ML estimates for materials that may not exist

We ran ML-GW (G₀W₀@r2SCAN) on Sr9Ga2H4N8 [Pmmm] and found that its estimated band gap E_g is 2.01 eV.

We ran ML-r2SCAN+rVV10 on Im-3m Ta(110) on P21/c Ba2Bi2O5(100) (remark: this method failed a lab check) and found that its work of separation (WoS) is 2.52 J m⁻².

We ran ML-r2SCAN+rVV10 on 2L-LiAlH2S6 (remark: this method failed a lab check) and found that its reversible work of separation per unit interface area is 0.265 J m⁻².

We ran ML-r2SCAN with HSE06 band edges on N_{O} in Sb4ON6 [Pnnm] (remark: further charges may be stable) and found that its (0/1−) charge transition level above the VBM is 0.66 eV.

We ran ML-DFT-r2SCAN on U3Ti3Sn3Os2Au4 [C2/m] and found that its free-carrier plasma frequency is 1.49 eV.

When MoTe2O7 [Pmn21] is calculated with ML-DFT-HSE06, the estimated band gap E_g is 3.97 eV.

When the (11-20) face of ZnAgF3 [R3c] is calculated with ML-DFT-r2SCAN, the γ_surf is 0.59 J m⁻².

We ran ML-r2SCAN+rVV10 on amorphous Sb91Si9 oxide (remark: a learned potential made the glass) and found that its mass density ρ_m is 5.40 g/cm^3.

We ran ML-r2SCAN+rVV10 on Ba2SCl2 [P-3m1] and found that its average lattice thermal conductivity κ_L at 300 K without isotope scattering (Boltzmann transport equation, r2SCAN) is 2.49 W/m-K.

When Sr2Cu2US5 [C2/m] is calculated with ML-DFT-r2SCAN, the electron effective mass is 6.0 m₀.

We ran ML-r2SCAN with HSE06 band edges on a Sr5Ge3/zinc oxide (000-1) Schottky contact (remark: this method failed a lab check) and found that its Schottky barrier Φ_n is 0.15 eV.

We ran ML-DFT-r2SCAN on a palladium antimonide/H-terminated diamond (001) Schottky contact and found that its specific interfacial energy is 0.90 J m⁻².

When FrRbSnO3 [C2/c] is calculated with ML-r2SCAN+U, the shear modulus G is 16.7 GPa.

When Bi2S3 [Cmc21] is calculated with ML-DFT-r2SCAN, the electronic contribution to the dielectric constant from r2SCAN is 10.9.

We ran ML-DFT-HSE06 on Mg3O(SO4)2 [P21/m] and found that its high-frequency relative permittivity is 2.33.

When rhodium (111) bonded to Co2Si-structured dinickel silicide (210) is calculated with ML-r2SCAN+rVV10 (remark: this method failed a lab check), the interfacial cleavage energy is 4.50 J m⁻².